In0.125Ga0.875As0.9375P0.0625/ZnxMg1−xSe (x = 0.125), (110) orientation, at the in-plane lattice constant of InP | ML-HSE06 + SOC (remark: this method failed a lab check) | hole barrier from In0.125Ga0.875As0.9375P0.0625 into Zn0.125Mg0.875Se: 1.83 eV